Estimated by a model fitted to DFT

Formula; Method; Remark; W_sep [J/m²]
P63/mmc Tb(10-11)/Cmcm Hf3AlN(021) interface; ML-estimated r2SCAN+rVV10; -; 3.1
R-3m Pt2Te3(0001)/Fm-3m Rb2S(111) interface; ML-estimated r2SCAN+rVV10; this method failed a lab check: work of separation; 0.3
R-3 CaSnO3(01-12) on Fm-3m CaF2(110); ML-estimated r2SCAN+rVV10; -; 1.1
Fm-3m Ni(111) on C2/m MgV2O6(001); ML-estimated r2SCAN+rVV10; this method failed a lab check: work of separation; 1.3
R-3m Y2C(0001)/P63/mmc Be(0001) interface; ML-estimated r2SCAN+rVV10; -; 2.9
Ga(010)/M′-fergusonite-structured YTaO4(010) stack; ML-estimated r2SCAN+rVV10; this method failed a lab check: a work of adhesion's change between two substrates; 0.7
Pmmn CuTe(001)/I4/m Ti5Se4(100) interface; ML-estimated r2SCAN+rVV10; -; 0.3
P4/mmm FePt(100)/R-3m RbTmS2(10-14) interface; ML-estimated r2SCAN+rVV10; this method failed a lab check: work of separation; 1.6